Estimated by a model fitted to DFT

[ML-predicted HSE06] zinc-blende GaAs, Ta on Ga's site next to interstitial K: binding energy for Ta_Ga(+1) + K_i(+1) → Ta_Ga–K_i(+2) = -0.16 eV
[ML-estimated HSE06] theta-Al2O3 (space group C2/m), Fe substituting for Al and a vacant Al site on neighbouring sites: binding energy of the complex formed via Fe_Al(+1) + v_Al(+1) → Fe_Al–v_Al(+2) = -0.27 eV
[estimated HSE06] alpha-SnO (space group P4/nmm), complex of substitutional Ta on the Sn sublattice and an extra, interstitial Sn atom: binding energy evaluated at the valence band's top = -0.19 eV
[ML-predicted HSE06] quartz-type GeO2, nearest-neighbor pair of interstitial Fe and a La atom occupying a Ge site: complex binding energy with E_F at the conduction band's bottom = 0.47 eV
[surrogate HSE06] wurtzite ZnO, vacant O site beside As at an O site: pair binding energy for a Fermi level at mid-gap = 1.13 eV
[ML-estimated HSE06] monoclinic ZrO2, Ba at a site normally held by Zr as a nearest neighbour of substitutional S on the O site: binding energy (positive if they attract) (Ba_Zr(-2) + S_O(+2) → Ba_Zr–S_O(0)) = 1.77 eV
[ML-estimated HSE06] 4H-SiC, nearest-neighbor pair of S substituting for Si and a B atom occupying a Si site: stabilization energy of the pair in B_Si(-1) + S_Si(+1) → B_Si–S_Si(0) = 0.72 eV
[surrogate HSE06] bixbyite In2O3 (space group Ia-3), single Al atom replacing In in the first coordination shell of Ca substituting for In: energy lowering upon pairing, Al_In(+1) + Ca_In(0) → Al_In–Ca_In(+1) = 0.53 eV
[ML-HSE06] monoclinic HfO2, Mg on the Hf sublattice directly beside K occupying one Hf site: binding energy (positive if they attract) (Fermi level at the conduction band's bottom) = -0.79 eV
[ML-predicted HSE06] cubic diamond (C), beryllium atom at an interstitial site paired with a F_i interstitial: binding energy of the complex formed via Be_i(+1) + F_i(-1) → Be_i–F_i(0) = 1.92 eV
[ML-predicted HSE06] hafnon (HfSiO4), Cl_O-Mo_Hf pair: complex binding energy, Cl_O(-1) + Mo_Hf(-1) → Cl_O–Mo_Hf(-2) = 1.39 eV
[ML-estimated HSE06] diamond cubic Si (space group Fd-3m), Nb-on-Si substitution in the first coordination shell of the Zn-on-Si substitution: binding energy of the pair in charge state -1 = 1.5 eV
[ML-predicted HSE06] wurtzite GaN (space group P63mc), 1NN complex of a single N interstitial with Cl on the N sublattice: binding energy in the neutral charge state = 1.92 eV
[estimated HSE06] wurtzite AlN, substitutional Mg on the Al sublattice next to a Re atom occupying an Al site: association energy for Mg_Al(-1) + Re_Al(+1) → Mg_Al–Re_Al(0) = 0.63 eV
[estimated HSE06] α-quartz SiO2, V_Si vacancy next to an extra, interstitial Be atom: binding energy (positive if they attract) (v_Si(-2) + Be_i(+2) → v_Si–Be_i(0)) = 5.81 eV
[estimated HSE06] rutile SnO2, complex of substitutional Ge on the Sn sublattice and a Cu interstitial: binding energy with pair and constituents neutral = 0.35 eV